crystal, symmetry, theory, valence-band spin-splitting strength αv [eV Å]
C6H12N2O6P2Zn2, P21/c, ML-r2SCAN with spin–orbit coupling, 0.0000
KGa2I3, No. 139, ML-r2SCAN with spin–orbit coupling, 0.0000
Si10H8CdCl2N2, No. 50, ML-r2SCAN with spin–orbit coupling, 0.0000
C15H10ClNSe2, No. 2, ML-r2SCAN with spin–orbit coupling, 0.0000
germylene, No. 164, ML-r2SCAN with spin–orbit coupling, 0.0000
strontium disulfide, No. 205, ML-r2SCAN with spin–orbit coupling, 0.0000
C26H46O4, No. 2, ML-r2SCAN with spin–orbit coupling, 0.0000
C3H6IN3S2, C2/c, ML-r2SCAN with spin–orbit coupling, 0.0000
scandium tantalate, No. 15, ML-r2SCAN with spin–orbit coupling, 0.0000
ScSb2S4Br, C2/m, ML-r2SCAN with spin–orbit coupling, 0.0000
Cs3Rb2KH6, No. 12, ML-r2SCAN with spin–orbit coupling, 0.0000
C7H11Hf3O2S, No. 2, ML-r2SCAN with spin–orbit coupling, 0.0000
cesium hexabromoniobate(V), No. 166, ML-r2SCAN with spin–orbit coupling, 0.0000
FrCsKCl3, P21, ML-r2SCAN with spin–orbit coupling, 0.0910
CaAg2(SeO3)2, No. 12, ML-r2SCAN with spin–orbit coupling, 0.0000
chromium trioxide, No. 11, ML-r2SCAN with spin–orbit coupling, 0.0000
LiZn3InS5, C2, ML-r2SCAN with spin–orbit coupling, 0.0675
BaCaBeSbP, No. 36, ML-r2SCAN with spin–orbit coupling, 0.3136
SrHfSn3O9, Cmcm, ML-r2SCAN with spin–orbit coupling, 0.0000
Na5CaH7, No. 63, ML-r2SCAN with spin–orbit coupling, 0.0000
KAg7Pb2O7, No. 14, ML-r2SCAN with spin–orbit coupling, 0.0000
Cs3Co(CN)6, P21/c, ML-r2SCAN with spin–orbit coupling, 0.0000
CaPS3, No. 14, ML-r2SCAN with spin–orbit coupling, 0.0000
Lu2Sn2O5Se2, No. 139, ML-r2SCAN with spin–orbit coupling, 0.0000